# Surrogate-model predictions for possibly hypothetical materials

ML-r2SCAN, quasi-harmonic to first order run on CuTaO3 (R-3) finished: average linear CTE at 300 K (r2SCAN) = 10 10⁻⁶/K
ML-r2SCAN, quasi-harmonic to first order run on Mg2Ac2O5 (P-1, no. 2) finished: average linear CTE at 300 K (r2SCAN) = 11 10⁻⁶/K
ML-r2SCAN, quasi-harmonic to first order run on Th3InGaCu7 (I4/mcm, no. 140) finished: average linear CTE at 300 K (r2SCAN) = 14 10⁻⁶/K
ML-r2SCAN, quasi-harmonic to first order run on LiMgCdGaO4 (P2/m, no. 10) finished: average linear CTE at 300 K (r2SCAN) = 13 10⁻⁶/K
ML-r2SCAN, quasi-harmonic to first order run on cubic antiperovskite K3OBr finished: average linear CTE at 300 K (r2SCAN) = 31 10⁻⁶/K
ML-r2SCAN, quasi-harmonic to first order run on SrY24ZnCu7 (C2/c, no. 15) finished: average linear CTE at 300 K (r2SCAN) = 11 10⁻⁶/K
ML-r2SCAN+rVV10, quasi-harmonic to first order run on KLi11P4 (P3m1, no. 156) finished: average linear CTE at 300 K (r2SCAN) = 26 10⁻⁶/K
ML-r2SCAN meta-GGA run on MgZn7In2GeS8O2 (P-1, no. 2) finished: α_V/3 at 300 K = 9 10⁻⁶/K
ML-r2SCAN meta-GGA run on K2WO3S (C2/m) finished: α_V/3 at 300 K = 26 10⁻⁶/K
ML-r2SCAN, quasi-harmonic to first order run on LiAu4InAg6 (P-42m, no. 111) finished: average linear CTE at 300 K (r2SCAN) = 21 10⁻⁶/K
ML-r2SCAN, quasi-harmonic to first order run on Mn2Co (Pmma, no. 51) finished: average linear CTE at 300 K (r2SCAN) = 13 10⁻⁶/K
ML-r2SCAN, quasi-harmonic to first order run on Ba4Sb6O19 (I23, no. 197) finished: average linear CTE at 300 K (r2SCAN) = 6 10⁻⁶/K
ML-r2SCAN, quasi-harmonic to first order run on Sc5Pd4 (R-3m) finished: average linear CTE at 300 K (r2SCAN) = 12 10⁻⁶/K
ML-r2SCAN meta-GGA run on CuAlS2 (I-42d) finished: α_V/3 at 300 K = 8 10⁻⁶/K
ML-r2SCAN, quasi-harmonic to first order run on Y2TaB6 (P6/mmm) finished: average linear CTE at 300 K (r2SCAN) = 6 10⁻⁶/K
ML-r2SCAN meta-GGA run on V6MoFe (Cmmm, no. 65) finished: α_V/3 at 300 K = 8 10⁻⁶/K